Machine-learning estimates, not calculations

MgGeP2 (100) on CdP2 (110)
functional: surrogate r²SCAN+rVV10
work of separation: 0.8 J/m²

TaP (103) on CaWO4 (112)
functional: surrogate r²SCAN+rVV10
remark: this method failed a lab check: work of separation
work of separation: 0.87 J/m²

Lu2WO6 (100) on c-BN (110)
functional: surrogate r²SCAN+rVV10
work of separation: 0.96 J/m²

LaOCl (001) on Cs2HgO2 (110)
functional: surrogate r²SCAN+rVV10
work of separation: 0.21 J/m²

Cmcm KCuO2(110) on P63/mmc YCuO2(11-20)
functional: surrogate r²SCAN+rVV10
work of separation: 1.13 J/m²

Hf-ended orthorhombic perovskite-structured SrHfO3 (101)/Ce (001) interface
functional: surrogate r²SCAN+rVV10
remark: this method failed a lab check: a work of adhesion's change between two substrates
work of separation: 1.79 J/m²

Ru7B3 (10-10) on Tb (10-10)
functional: surrogate r²SCAN+rVV10
work of separation: 4.59 J/m²

Pm-3m NdB6(111) on P63/mmc Co(0001)
functional: surrogate r²SCAN+rVV10
work of separation: 2.97 J/m²